Ir (001)/Ta$_{2}$O$_{5}$ (100) (B-type pentoxide structure)
functional: ML-r²SCAN+rVV10 with HSE06 band edges
electron injection barrier: 1.5 eV

V (110)/K-terminated KMgF$_{3}$ (001) (cubic perovskite structure)
functional: ML-r²SCAN+rVV10 with HSE06 band edges
electron injection barrier: 3.0 eV

Bi(0001) on Ta2O5(111) (B-type pentoxide structure)
functional: ML-r²SCAN+rVV10 with HSE06 band edges
electron injection barrier: 1.1 eV

Pd (001)/ThO$_{2}$ (111) (fluorite structure)
functional: ML-r²SCAN+rVV10 with HSE06 band edges
electron injection barrier: 3.1 eV

Zn(0001) on Al2O3(0001) (corundum structure)
functional: ML-r²SCAN+rVV10 with HSE06 band edges
electron injection barrier: 4.9 eV

Cd (0001)/ZrO$_{2}$ (101) (tetragonal zirconia structure)
functional: ML-r²SCAN+rVV10 with HSE06 band edges
electron injection barrier: 1.2 eV

Ir (111)/Si$_{3}$N$_{4}$ (10$\bar{1}$0) (β-silicon nitride structure)
functional: ML-r²SCAN+rVV10 with HSE06 band edges
electron injection barrier: 4.0 eV

Ta (110)/PbWO$_{4}$ (101) (scheelite structure)
functional: ML-r²SCAN+rVV10 with HSE06 band edges
electron injection barrier: 1.3 eV

Sn (100)/Bi$_{2}$O$_{3}$ ($\bar{1}$01) (bismite structure)
functional: ML-r²SCAN+rVV10 with HSE06 band edges
electron injection barrier: 1.3 eV

NiAl(110) on TiO2-ended BaTiO3(001) (cubic perovskite structure)
functional: ML-r²SCAN+rVV10 with HSE06 band edges
electron injection barrier: 0.0 eV

Mg (0001)/LaInO$_{3}$ (100) (orthorhombic perovskite structure)
functional: ML-r²SCAN+rVV10 with HSE06 band edges
electron injection barrier: 0.7 eV

CuAu(101) on LiGaO2(010) (β-NaFeO2 structure)
functional: ML-r²SCAN+rVV10 with HSE06 band edges
electron injection barrier: 2.0 eV

Ni (111)/La$_{2}$O$_{3}$ (0001) (A-type sesquioxide structure)
functional: ML-r²SCAN+rVV10 with HSE06 band edges
electron injection barrier: 2.1 eV

Pt$_{3}$Sn (111)/HfO$_{2}$ (100) (polar orthorhombic hafnia structure)
functional: ML-r²SCAN+rVV10 with HSE06 band edges
electron injection barrier: 2.3 eV

Pt(111) on BaF2(111) (fluorite structure)
functional: ML-r²SCAN+rVV10 with HSE06 band edges
electron injection barrier: 4.6 eV

In(101) on SnO2(110) (rutile structure)
functional: ML-r²SCAN+rVV10 with HSE06 band edges
electron injection barrier: -0.5 eV

Tl (0001)/Y$_{2}$Si$_{2}$O$_{7}$ (110) (thortveitite structure)
functional: ML-r²SCAN+rVV10 with HSE06 band edges
electron injection barrier: 2.3 eV

Nb (110)/Sb$_{2}$O$_{3}$ (100) (valentinite structure)
functional: ML-r²SCAN+rVV10 with HSE06 band edges
electron injection barrier: 1.0 eV

Ir(001) on MgSiN2(010) (β-NaFeO2 structure)
functional: ML-r²SCAN+rVV10 with HSE06 band edges
electron injection barrier: 3.3 eV

Rh (001)/PbO (001) (litharge structure)
functional: ML-r²SCAN+rVV10 with HSE06 band edges
electron injection barrier: 0.8 eV

In (101)/BaWO$_{4}$ (101) (scheelite structure)
functional: ML-r²SCAN+rVV10 with HSE06 band edges
electron injection barrier: 2.2 eV

Fe (110)/LiNbO$_{3}$ (11$\bar{2}$0) (lithium niobate structure)
functional: ML-r²SCAN+rVV10 with HSE06 band edges
electron injection barrier: 0.9 eV

CuZn (110)/YAlO$_{3}$ (010) (orthorhombic perovskite structure)
functional: ML-r²SCAN+rVV10 with HSE06 band edges
electron injection barrier: 3.8 eV

Rh (111)/AlN (10$\bar{1}$0) (wurtzite structure)
functional: ML-r²SCAN+rVV10 with HSE06 band edges
electron injection barrier: 3.4 eV

Au (001)/CaSnO$_{3}$ (001) (orthorhombic perovskite structure)
functional: ML-r²SCAN+rVV10 with HSE06 band edges
electron injection barrier: 1.3 eV

W(110) on GaPO4(01−12) (berlinite structure)
functional: ML-r²SCAN+rVV10 with HSE06 band edges
electron injection barrier: 2.5 eV

Pb (111)/SiO$_{2}$ (111) (α-cristobalite structure)
functional: ML-r²SCAN+rVV10 with HSE06 band edges
electron injection barrier: 4.6 eV

Ta (110)/LiF (110) (rock salt structure)
functional: ML-r²SCAN+rVV10 with HSE06 band edges
electron injection barrier: 4.9 eV

Tl (0001)/ZnTiO$_{3}$ (10$\bar{1}$4) (ilmenite structure)
functional: ML-r²SCAN+rVV10 with HSE06 band edges
electron injection barrier: 0.9 eV

Pd (001)/SnO (001) (litharge structure)
functional: ML-r²SCAN+rVV10 with HSE06 band edges
electron injection barrier: 0.0 eV

Al (111)/YTaO$_{4}$ ($\bar{1}$11) (M′-fergusonite structure)
functional: ML-r²SCAN+rVV10 with HSE06 band edges
electron injection barrier: 1.2 eV

Zr (0001)/PbF$_{2}$ (111) (fluorite structure)
functional: ML-r²SCAN+rVV10 with HSE06 band edges
electron injection barrier: 2.0 eV